However they are worded, all statements below give machine-learned estimates of the named method's results, not calculations or measurements. Some random noise has been added.

Within the ML-predicted HSE approximation, the E_bind (neutral pair from neutral constituents, isolated defects minus complex) for Te on Ge's site next to interstitial Au in diamond-cubic Ge (Fd-3m) takes the value about 1.0 eV.
In the ML-predicted HSE description of Sb on Si's site next to Sn on Si's site in zinc-blende SiGe (F-43m, an ordered alloy), the binding energy of the complex (isolated defects minus complex) for neutral defects is 0.3 eV.
Method: ML-predicted HSE; property: interstitial trapping energy; structure: one sulfur atom in an interstitial position bound to a vacant site bordered by two Zn in substitutional positions in diamond cubic Si (remark: all defects neutral); value: about 5.8 eV.
Property: E_b for neutral pair from neutral constituents (isolated defects minus complex); system: the rhenium-ruthenium pair (Re_Ge–Ruᵢ) in diamond-cubic germanium (Fd-3m, no. 227); ML-predicted HSE value: 1.5 eV.
Estimated interstitial-to-cluster binding energy for one manganese atom in an interstitial position held at the TeV cluster in α-germanium (remark: all defects neutral) (ML-predicted HSE): 3.4 eV.
Going by ML-predicted HSE, the binding energy for neutral defects (isolated defects minus complex) for interstitial Nb next to interstitial Zr in zinc-blende SiGe (F-43m, an ordered alloy) should be 1.5 eV.
Next is a complex of one vacancy and three Bi and one Zn on adjoining lattice sites in α-Ge, where ML-predicted HSE puts the total association energy (energy released when the vacancy and all dopants come together, all species neutral) at about 5.8 eV.
The entry for the (Se_Ge–Ta_Ge) defect complex in α-germanium records the ML-predicted HSE association energy for neutral defects (energy cost of separating the pair) as about 1.3 eV.
The overall binding energy for a vacancy with one Mg and two Se on neighbouring lattice sites in diamond cubic Si (Fd-3m) (remark: all defects neutral), according to ML-predicted HSE, is 7.26 eV.
At the ML-predicted HSE level, the E$_b$ for neutral defects (energy released on pairing) for substitutional W neighboring substitutional Cl in α-Ge is 1.9 eV.
What does ML-predicted HSE give for the interstitial trapping energy of tantalum at an interstitial site added to a monovacancy with three Sb substituted in its first shell in diamond-cubic Ge (Fd-3m) (remark: all defects neutral)? 2.01 eV.
In this work, the attachment energy (one extra neutral interstitial joining a neutral cluster, positive if bound) for the vacancy-centred GaV cluster in diamond-cubic Ge (Fd-3m) with a single palladium interstitial attached at the ML-predicted HSE level is 3.45 eV.
Method: ML-predicted HSE; property: E_bind (neutral pair from neutral constituents, positive if bound); structure: the (W_Ge + Auᵢ) complex in zincblende Si₀.₅Ge₀.₅ (long-range-ordered alloy); value: about 1.2 eV.
According to ML-predicted HSE, the E_bind (positive = bound) for neutral pair from neutral constituents for the palladium-gold pair (Pd_Ge–Au_Si) in zinc-blende SiGe (F-43m, an ordered alloy) equals 0.69 eV.
Density functional theory with ML-predicted HSE puts the binding energy Eb (energy cost of separating the pair) for neutral defects for Crᵢ–Mn_Si in Si at 2.5 eV.
The ML-predicted HSE functional places the binding energy Eb (neutral defects, positive means attraction) for the Bi-Ni pair (Bi_{Si}–Ni_{i}) in zinc-blende SiGe (F-43m, No. 216, chemically ordered alloy) at about 0.6 eV.
This section concerns the Mn-Mg pair (Mnᵢ–Mg_Si) in zinc-blende Si₀.₅Ge₀.₅ (F4̄3m, ordered alloy structure), whose pair binding energy for neutral defects (positive = bound) in ML-predicted HSE is 1.69 eV.
Note that the ML-predicted HSE total association energy (energy released when the vacancy and all dopants come together, all species neutral) for the Ga3BeV complex in α-Ge is 2.33 eV.
